Machine-learning estimates, not calculations

| crystal | space group | system | method | remark | result |
|---|---|---|---|---|---|
| Si | - | interstitial vanadium complexed with interstitial Cl | ML-DFT-HSE06 | - | binding energy of the complex (Cl_i^0 + vanadium_i^0 → (Cl_i-vanadium_i)^0, energy released on pairing) 1.41 eV |
| HfO2 | Pca21 | Zr on Hf's site next to interstitial H | estimated DFT-HSE06 | - | binding energy of the complex (Fermi energy at the conduction band edge, energy released on pairing) -0.31 eV |
| 4H-CSi | - | interstitial N complexed with interstitial K | estimated DFT-HSE06 | - | binding energy of the complex (K_i^+ + N_i^0 → (K_i-N_i)^+, energy released on pairing) 0.57 eV |
| monoclinic O2Zr | #14 | Nb substitutional on Zr complexed with a Nb substitutional on Zr | surrogate DFT-HSE06 | - | binding energy of the complex (Nb_Zr^0 + Nb_Zr^0 → (Nb_Zr-Nb_Zr)^0, energy released on pairing) 0.12 eV |
| α-Al2O3 | #167 | Y substitutional on Al complexed with a Ba substitutional on Al | ML-DFT-HSE06 | shallow levels aren't counted | charge-state transition level (0/+) referenced to the VBM 1.18 eV |
| β-Ga2O3 | - | N substitutional on O complexed with a Cu substitutional on Ga | estimated DFT-HSE06 | shallow levels aren't counted | charge-state transition level (0/+) referenced to the VBM 2.12 eV |
| monoclinic ordered Hf0.5Zr0.5O2 | #7 | Ti substitutional on Zr complexed with an Al substitutional on Zr, ordered alloy phase | estimated DFT-HSE06 | - | binding energy of the complex (Al_Zr^0 + Ti_Zr^+ → (Al_Zr-Ti_Zr)^+, energy released on pairing) 0.39 eV |